Surrogate-model predictions

Within estimated DFT-HSE06, Ca on Hf's site next to Ge on Hf's site in HfZrO4 (space group Pc) (an ordered alloy) is found to have a binding energy (positive if they attract) (Fermi level at the conduction band's bottom) of -0.36 eV.
Within ML-estimated DFT-HSE06, diffusion of oxygen-site selenium via oxygen vacancies in O2Zr (space group P2_1/c, no. 14) (monoclinic, q = 0) is found to have a migration barrier of 2.89 eV.
Within surrogate DFT-r2SCAN, copper hopping between interstitial positions in Al2O3 (space group C2/m, no. 12) (θ-phase, q = 0) is found to have a migration barrier of 0.1 eV.
Interstitial Mn next to interstitial Na in MgO (space group Fm-3m) was studied in ML-estimated DFT-HSE06 (remark: shallow levels aren't counted), where its transition level above valence band (+3/+2) equals 2.68 eV.
Within ML-estimated DFT-HSE06, an aluminum–calcium defect pair (Al_Hf–Ca_Hf) in ferroelectric orthorhombic HfO2 (remark: shallow levels aren't counted) is found to have a transition level above valence band (0/-1) of 1.01 eV.
Within ML-predicted DFT-HSE06, an aluminum–phosphorus defect pair (Al_Ti–P_Ti) in anatase O2Ti (space group I4_1/amd, no. 141) is found to have a binding energy (positive if they attract) (Al_Ti(+1) + P_Ti(+1) → Al_Ti–P_Ti(+2)) of 0.44 eV.
Within ML-estimated DFT-HSE06, sulfur hopping between interstitial positions in CSi (space group F-43m, no. 216) (3C, q = -2) is found to have a migration barrier of 1.84 eV.
Within ML-predicted DFT-HSE06, a carbon–chlorine defect pair (C_Te–Cl_i) in CdTe (remark: shallow levels aren't counted) is found to have a transition level above valence band (+1/-1) of 0.27 eV.
Within estimated DFT-HSE06, a boron–chromium defect pair (B_Sn–Cr_i) in alpha-OSn is found to have a binding energy (positive if they attract) (B_Sn(0) + Cr_i(+2) → B_Sn–Cr_i(+2)) of 1.5 eV.
An iron–iron defect pair (Fe_i–Fe_i) in Si was studied in ML-DFT-HSE06, where its binding energy (positive if they attract) (Fe_i(0) + Fe_i(+1) → Fe_i–Fe_i(+1)) equals 0.34 eV.
Within ML-predicted DFT-HSE06, B on Si's site next to Sb on Si's site in HfSiO4 (space group I41/amd) is found to have a binding energy (positive if they attract) (between neutral defects) of 4.81 eV.
S on O's site next to interstitial N in alpha-quartz GeO2 (space group P3121) was studied in surrogate DFT-HSE06, where its binding energy (positive if they attract) (S_O(0) + N_i(-1) → S_O–N_i(-1)) equals 0.8 eV.
Within ML-DFT-HSE06, P on La's site next to Sr on La's site in hexagonal La2O3 (space group P-3m1) is found to have a binding energy (positive if they attract) (P_La(0) + Sr_La(-1) → P_La–Sr_La(-1)) of 0.23 eV.
Within ML-predicted DFT-HSE06, a scandium–carbon defect pair (Sc_Si–C_i) in alpha-quartz O2Si is found to have a binding energy (positive if they attract) (Sc_Si(-1) + C_i(-1) → Sc_Si–C_i(-2)) of -0.08 eV.
Within ML-estimated DFT-HSE06, an iron–beryllium defect pair (Fe_Ti–Be_i) in tetragonal O3SrTi (space group I4/mcm, no. 140) (remark: shallow levels aren't counted) is found to have a transition level above valence band (+1/0) of 2.88 eV.
Scandium hopping between interstitial positions in SeZn (q = +1) was studied in estimated DFT-r2SCAN, where its migration barrier equals 1.08 eV.